At the ML-r2SCAN+rVV10 level, monoclinic Al<sub>4</sub>Se<sub>4</sub>Br<sub>2</sub>ClF (#8) shows an electron effective mass m* of 0.41 mₑ.